These calculated values have been blurred a little, so none is exact

[approximate HSE06] Hf0.5Zr0.5O2 in hafnia's polar orthorhombic form, with Hf and Zr in alternate (001) planes, F on the O sublattice adjacent to one Si atom in place of a host Hf atom (remark: some electrons of F_O–Si_Hf(-2) may be the host's own; some electrons of F_O–Si_Hf(-3) may be the host's own): -2/-3 charge-state transition energy above the VBM = 5.5 eV
[approximate HSE06] c-Si, one Au atom in place of a host Si atom as a nearest neighbour of substitutional Sn on the Si site: transition level for +1/0 relative to the VBM = 0.32 eV
[approximate r2SCAN] rock-salt MgO, 0 state of S_O–V_O pair: activation energy for migration (in all three dimensions) = 4.91 eV
[approximate HSE06] crystalline InGaZnO4, with Ga and Zn ordered in rows, Mg_Zn-Zn_Ga pair: complex binding energy, Mg_Zn(0) + Zn_Ga(-1) → Mg_Zn–Zn_Ga(-1) = 0.38 eV
[approximate HSE06] cubic BN, vacant B site (remark: v_B(-3) may not be converged): transition level above valence band (-2/-3) = 3 eV
[approximate HSE06] cubic BAs (F-43m), V_B vacancy beside Be at a B site: complex binding energy with E_F at the valence band's top = 1.2 eV
[approximate HSE06] 3C-GaP, gallium vacancy beside magnesium at a gallium site (remark: Mg_Ga–v_Ga(0) can rearrange into a lower defect; Mg_Ga–v_Ga can rearrange into a lower defect; v_Ga can rearrange into a lower defect): neutral-state association energy = 0.99 eV
[approximate HSE06] In0.5Ga0.5As, with In and Ga in alternate (001) planes (the real alloy is mostly random), 1NN complex of a vacant Ga site with an empty As lattice site (remark: v_Ga can rearrange into a lower defect): energy gain upon v_As(+1) + v_Ga(-1) → v_As–v_Ga(0) = 1.99 eV
[approximate HSE06] corundum (Al2O3), nearest-neighbour configuration of C on the O sublattice and substitutional Zr on the Al site (remark: C_O–Zr_Al(+5) may not be converged; C_O–Zr_Al(+4) may not be converged; the host may rearrange around C_O–Zr_Al(+4); the host may rearrange around C_O–Zr_Al(+5)): ε(+5/+4) referenced to the valence band edge = 0.77 eV
[approximate HSE06] hafnon, HfSiO4, N on O's site next to interstitial H: binding energy (positive if they attract) (N_O(-1) + H_i(+1) → N_O–H_i(0)) = 2.31 eV
[approximate HSE06] 4H-SiC, O atom at an interstitial site beside a Ge_Si substitution: stabilization energy of the pair in Ge_Si(0) + O_i(0) → Ge_Si–O_i(0) = -0.37 eV
[approximate HSE06] wurtzite GaN, P on the N sublattice and a vacancy left by a missing N atom on neighbouring sites: complex binding energy for total charge -1 = 1.1 eV
[approximate HSE06] 2H-WS2, Cl on S's site next to interstitial H: complex binding energy with E_F at the valence band's top = -0.03 eV
[approximate HSE06] germanium, V_Ge-V_Ge complex: binding energy (positive if they attract) (v_Ge(-2) + v_Ge(-1) → v_Ge–v_Ge(-3)) = 1.25 eV
[approximate HSE06] α-quartz SiO2, nearest-neighbour configuration of F at a site normally held by O and the C_O substitutional defect (remark: C_O–F_O(0) has rearranged away from the named sites; the host may rearrange around F_O(0)): binding energy (positive if they attract) (between neutral defects) = 4.52 eV
[approximate HSE06] monoclinic ZrO2 (P21/c), Ca atom occupying a Zr site paired with a F interstitial (remark: Ca_Zr–F_i(-1) can rearrange into a lower defect; the host may rearrange around Ca_Zr–F_i(-1); Ca_Zr–F_i can rearrange into a lower defect; the host may rearrange around Ca_Zr(0); F_i can rearrange into a lower defect): charge-conserving binding energy for Ca_Zr(0) + F_i(-1) → Ca_Zr–F_i(-1) = 1.12 eV